Surrogate-model predictions for possibly hypothetical materials (not simulated directly).

According to ML-r2SCAN, KTiON in No. 24 has an estimated band gap of 2.81 eV. At the ML-r²SCAN with hybrid band edges level, amorphous Gd2O3 on monolayer MoS2 (remark: a learned potential made the glass; this method failed a lab check) shows an electron barrier of 3.29 eV. According to an ML model of the study of a defect (r²SCAN, against HSE06's band edges), In on Ge's site in Ge in Fd-3m (remark: further charges may be stable) has a defect's formation energy in mid-gap, under the growth that favours it of 0.64 eV. According to ML-r²SCAN+rVV10, amorphous C78B12Si10 at 2.714 g/cm³ (remark: a learned potential made the glass) has a formation energy of 0.53 eV/atom. According to ML-r2SCAN, YV3O9 in Cm has a hole mass of 7.7 m_e. At the ML-r2SCAN level, InGaFe3Rh in P-3m1 shows a shear modulus of 55 GPa. At the ML model of the study of adsorption in HSE06+D4 (starting from r²SCAN's structures) level, the (10-10) surface of Hf2ZnN in P63/mmc shows an adsorption energy of O by HSE06+D4 of -2.74 eV. At the ML-HSE06 + spin-orbit coupling level, the interface of Ga0.8125In0.1875As with ZnTe0.5625S0.4375, (001) orientation, at the in-plane lattice constant of In0.1875Al0.8125As (remark: this method failed a lab check) shows a hole barrier from the first layer into the second of 0.35 eV.